Surrogate-model predictions

{"compound": "P4/mmm CoPt(101)/Pm-3m nickel monoaluminide (111) interface", "method": "ML-estimated r2SCAN+rVV10", "W_sep [J/m^2]": 3.66}
{"compound": "Pm-3n V3Ge(111) on Immm Ti3B4(001)", "method": "ML-estimated r2SCAN+rVV10", "W_sep [J/m^2]": 4.31}
{"compound": "Pmmn TaNi3(010) on Pm-3n Nb3Sn(110)", "method": "ML-estimated r2SCAN+rVV10", "W_sep [J/m^2]": 5.28}
{"compound": "P21/c MoO2(010) on Fd-3m ScNi2(111)", "method": "ML-estimated r2SCAN+rVV10", "W_sep [J/m^2]": 3.24}
{"compound": "Fd-3m lanthanum hafnate (110)/Imma zinc orthostannate (100) [spinel (110)] interface", "method": "ML-estimated r2SCAN+rVV10", "W_sep [J/m^2]": 1.09}
{"compound": "I-4 Ni3P(100) on Fm-3m PbS(100)", "method": "ML-estimated r2SCAN+rVV10", "remark": "this method failed a lab check: work of separation", "W_sep [J/m^2]": 1.59}
{"compound": "P4/mmm CoPt(100)/Pnma BaCu2S2(100) interface", "method": "ML-estimated r2SCAN+rVV10", "remark": "this method failed a lab check: work of separation", "W_sep [J/m^2]": 2.71}
{"compound": "Pm-3m YbHg(111)/Im-3m iron(100) interface", "method": "ML-estimated r2SCAN+rVV10", "W_sep [J/m^2]": 2.14}
{"compound": "I4/mcm Ta2Ni(110)/Pa-3 palladium diarsenide (100) interface", "method": "ML-estimated r2SCAN+rVV10", "W_sep [J/m^2]": 3.89}
{"compound": "lead(001) on an Al-ended vanadium aluminum carbide (0001) substrate", "method": "ML-estimated r2SCAN+rVV10", "remark": "this method has passed no lab check, and failed one on pairs that react", "W_sep [J/m^2]": 1.38}
{"compound": "P-6m2 molybdenum monocarbide (11-20)/P-62m Pd2Ge(11-21) interface", "method": "ML-estimated r2SCAN+rVV10", "W_sep [J/m^2]": 3.25}
{"compound": "P-6m2 zirconium monotelluride (10-11)/Fm-3m hafnium dodecaboride (110) interface", "method": "ML-estimated r2SCAN+rVV10", "W_sep [J/m^2]": 3.54}
{"compound": "Fd-3m LaPt2(110)/P4mm barium titanate (110) interface", "method": "ML-estimated r2SCAN+rVV10", "remark": "this method failed a lab check: work of separation", "W_sep [J/m^2]": 1.64}
{"compound": "Im-3m molybdenum(111)/P6_3/mmc potassium antimonide (0001) interface", "method": "ML-estimated r2SCAN+rVV10", "remark": "this method failed a lab check: work of separation", "W_sep [J/m^2]": 1}
{"compound": "Fm-3m Ir(110) on Im-3m K(100)", "method": "ML-estimated r2SCAN+rVV10", "W_sep [J/m^2]": 1.72}
{"compound": "Pm-3m Ca3SnO(110) on Pnma Ca3SiO(100)", "method": "ML-estimated r2SCAN+rVV10", "W_sep [J/m^2]": 2.12}